Values estimated by a neural network for real and hypothetical materials.

Ca2LiFeO3Se (P4/nmm, no. 129) by ML-r²SCAN (remark: without LO-TO splitting) => top optical phonon 707 cm-1
Nb6VCr (I4/mmm, no. 139), (105)-oriented surface by ML-r²SCAN => work function 4.20 eV
BeMg3Zn (Fmm2, no. 42) by ML-r²SCAN => shear modulus 29.6 GPa
amorphous S16Sb11Te63Se10 by an ML model of a learned potential => density 5.34 g/cm³
La35ScMo6O72 (P1) by ML-r²SCAN => static permittivity 23.3
Ra2GeO4 (P-3m1, no. 164) by ML-HSE => estimated band gap 4.64 eV
SrHfO3/Ba0.5Pb0.5Sn0.25Ti0.75O3 interface, strained to SrTiO3 (001) by an ML model of a dielectric-dependent hybrid+SOC (remark: this method failed a lab check) => hole barrier from the first layer into the second -1.17 eV
amorphous Si53H26N11C10 at 2.083 g/cm³ by ML-r²SCAN (remark: a learned potential made the glass) => static dielectric constant 10.9
amorphous Zr37S40Se23 by ML-r²SCAN+rVV10 (remark: a learned potential made the glass) => Young's modulus 64 GPa
NiSb2 deposited on 4H-SiC (0001) by ML-r²SCAN => interface energy 1.56 J/m²
silicon scandium aluminum lanthanum oxynitride glass (Sc/(Si+Sc+Al+La) = 0.29, Al/(Si+Sc+Al+La) = 0.23, La/(Si+Sc+Al+La) = 0.13, N/(N+O) = 0.21) by ML-HSE (remark: a learned potential made the glass) => estimated gap with tail states 4.38 eV
largely disordered Sc3Bi on amorphous HfSiO4 with 2 O/nm² between them by ML-r²SCAN (remark: a learned potential made the glass) => unrelaxed work of separation 3.02 J/m²
crystalline WTiC2 electrode on a-ZrO2, with 4.5 interfacial O atoms per nm² by ML-r²SCAN (remark: a learned potential made the glass; this method failed a lab check) => effective work function 3.88 eV
Ba3Ta2O2(PO4)4 (P-1), interstitial O, in the growth that favours it most by ML-r²SCAN with HSE06 band edges (remark: further charges may be stable) => formation energy with Fermi level in mid gap 2.10 eV
LiAg2SbSeS3 (Pmn21, no. 31) by ML-r²SCAN => bulk modulus 40.3 GPa
rhombohedral InGaZnO4 (11-20)/bcc Na (110) interface by ML-r²SCAN+rVV10 (remark: this method failed a lab check) => work of separation 1.43 J/m²
K2AuP (Cmcm, no. 63), substitutional calcium on the gold site (Ca_Au) by ML-HSE (remark: further charges may be stable) => transition level above valence band (+1/0) 1.34 eV
NiCuMoZn (F-43m) by ML-r²SCAN => energy of formation 0.08 eV/atom
amorphous In59Zn22Sn19 oxide by ML-r²SCAN+rVV10 (remark: a learned potential made the glass) => density 6.63 g/cm³
bcc Cr, isolated Hf solute atom by ML-r²SCAN => heat of solution from its element 1.44 eV
β-(AlxGa1−x)2O3 (x = 0.25)/β-AlInxGa1−xO3 (x = 0.5) interface, strained to β-Al0.75Ga1.25O3 (010) by an ML model of a dielectric-dependent hybrid+SOC (remark: this method failed a lab check) => hole barrier from the first layer into the second 0.06 eV
Sc6InS4 (Cmcm, no. 63), (130)-oriented surface by ML-r²SCAN => work function 3.19 eV
GeSb2Se6 (Cmm2, no. 35) by ML-HSE => estimated band gap 0.75 eV
MgTe (P63mc, no. 186), substitutional erbium on the magnesium site (Er_Mg) by ML-HSE (remark: further charges may be stable; 4f levels left out) => transition level above valence band (+1/0) 2.89 eV
Zn0.46Te0.33Sn0.21O1.54 glass by ML-r²SCAN+rVV10 (remark: a learned potential made the glass) => Young's modulus 75 GPa
Fe (110)–thortveitite-structured Y2Si2O7 (111) interface by ML-r²SCAN+rVV10 with HSE06 band edges => electron barrier 2.19 eV
PbIr electrode on a-Al2O3 by ML-r²SCAN (remark: a learned potential made the glass; this method failed a lab check) => effective work function 4.11 eV
amorphous Si65Ge20Ti8Fe7 by ML-r²SCAN (remark: a learned potential made the glass; the modulus is about 15% above a fully relaxed glass's) => Young's modulus 107 GPa
LiGeBr3 (R3c, no. 161) by ML-HSE => estimated band gap 3.63 eV
Hf4CuSi4 deposited on Cd2SeTe (110) by ML-r²SCAN with HSE06 band edges (remark: this method failed a lab check) => electron barrier -0.23 eV
YCa6Ag4 (P-6m2, no. 187) by ML-r²SCAN => bulk modulus 33.6 GPa
1:2 ordered perovskite Ba3CaTa2O9, missing oxygen atom (v_O) by ML-HSE (remark: further charges may be stable) => transition level above valence band (+1/0) 4.30 eV